Approximate values from a learned model for possibly hypothetical materials:

We ran ML-r2SCAN and r2SCAN+rVV10 on Al4CdHgTe8 (P-1) and found that its static k value is 11.0.
When titanite-type NaTiO(PO4) is calculated with ML-r2SCAN, the static k value is 18.5.
When K2IrOCl5 (Cmcm) is calculated with ML-r2SCAN+rVV10 and HSE06, the static k value is 6.33.
We ran ML-r2SCAN0 on Lu6MgCd2O12 (Pm) and found that its static k value is 14.5.
When CaBi2Cu2O6 (I4/mmm) is calculated with ML-r2SCAN and HSE06, the static k value is 28.4.
We ran ML-r2SCAN+U and HSE06 on Zn3CoB8O16 (P-4m2) and found that its static k value is 7.5.
When Cs2Cu3ZrF12 (R-3m) is calculated with ML-r2SCAN and HSE06, the static k value is 9.2.
We ran ML-PBE0 on MgY2O4 (Pnma) and found that its static k value is 16.3.
We ran ML-r2SCAN and r2SCAN+rVV10 on Y2ZrSe5 (Pnma) and found that its static k value is 19.4.
We ran ML-r2SCAN on NaO (I41/a) and found that its static k value is 5.99.
We ran ML-r2SCANh on barium gallate (BaGa2O4) (P6322) and found that its static k value is 12.0.
When MgMn4Zn3O8 (Cmcm) is calculated with ML-r2SCAN+U and HSE06, the static k value is 15.0.
We ran ML-r2SCAN+U, with HSE06's ε∞ on Gd6Cu6NiGe2W6O30 (P21) and found that its static k value is 18.2.
When CaV(CO3)2 (R-3) is calculated with ML-r2SCAN+U and HSE06, the static k value is 7.0.
We ran ML-r2SCAN and r2SCAN+rVV10 on SrSiP2 (F222) and found that its static k value is 15.7.
We ran ML-r2SCAN on In3Si3Pd3Se6O28 (P-1) and found that its static k value is 8.0.
When ZnB2S4O16 (P21/c) is calculated with ML-r2SCAN, the static k value is 5.36.
When BaCaAsF (P4/nmm) is calculated with ML-r2SCAN, the static k value is 14.0.
When Be15WS16 (I-43m) is calculated with ML-r2SCAN and r2SCAN+rVV10, the static k value is 7.9.
When SrSbAsS4 (C2/m) is calculated with ML-r2SCAN and r2SCAN+rVV10, the static k value is 20.6.
We ran ML-r2SCAN on Cu3NbSe2S2 (Pmn21) and found that its static k value is 8.2.
We ran ML-r2SCAN0 on LaBr2F (Pnma) and found that its static k value is 10.2.
When NiMnV4O12 (P-1) is calculated with ML-r2SCAN+U+rVV10 and HSE06, the static k value is 10.9.
We ran ML-PBEsol+U on lithium calcium orthosilicate (Li2CaSiO4) (P3121) and found that its static k value is 9.1.
We ran ML-r2SCAN+U and HSE06 on CuFe3O6 (R3) and found that its static k value is 22.0.
We ran ML-r2SCAN+U and HSE06 on magnesium cobalt diphosphate (MgCoP2O7) (P-1) and found that its static k value is 7.2.
We ran ML-r2SCAN on KSnIO6 (P312) and found that its static k value is 6.6.
We ran ML-r2SCAN+U, with HSE06's ε∞ on TiGaSiO5 (Pnnm) and found that its static k value is 9.9.
When YGe3N5 (C2) is calculated with ML-r2SCANh, the static k value is 16.8.
When Ru2TiSi (Fm-3m) is calculated with ML-r2SCAN+rVV10, the static k value is 52.2.
We ran ML-HSEsol on Ca3MgSe4 (P4/mmm) and found that its static k value is 18.3.
We ran ML-r2SCAN and r2SCAN+rVV10 on SrHfS3 (R3c) and found that its static k value is 31.5.